Surrogate-model predictions

surrogate r2SCAN+rVV10 gives Nb₃B₂(100) [P4/mbm]/Cu₂CdGeS₄(110) [Pmn2₁] (remark: this method failed a lab check: work of separation) a work per unit area to separate the interface into two free surfaces of 2.68 J/m².
surrogate r2SCAN+rVV10 predicts that ThN(100) [Fm3̄m]/PaN(100) [Fm3̄m] has a work per unit area to separate the interface into two free surfaces of 3 J/m².